README: all listed values are machine-learned estimates of what the stated method would give and should not be cited as calculations or measurements. Some random noise has been added.

ML-predicted r2SCAN | the Ti3Rh5 (relaxed from COD 1523696)/Si(111) interface with one N atom in an interstitial position (remark: an idealized interface) | best-site segregation energy (interface minus semiconductor interior) | -1.8 eV
Based on ML-predicted HSE06, the binding energy for a pair of adjacent defects in Si (Fd-3m) comprising interstitial S and the Pd_Si substitutional defect (remark: all defects neutral) is estimated at 1.44 eV.
For an extra Li atom between lattice sites trapped by the CV cluster in germanium, the ML-predicted HSE06 neutral-interstitial binding energy is 2.2 eV.
For a cluster of two Mg and one N substituted next to a vacancy in Si (Fd-3m), the total association energy (energy released when the vacancy and all dopants come together, all species neutral) at the ML-predicted HSE06 level of theory is 5.9 eV.
For the interface between Sc(0001) and MgAl2O4(001) (spinel structure) containing a sheet density of 6.1e14 H atoms per cm² (remark: this method failed a lab check: a work of adhesion's change between two substrates), the impurity-modified work of separation at the ML-predicted r2SCAN+rVV10 level of theory is 1.3 J/m².
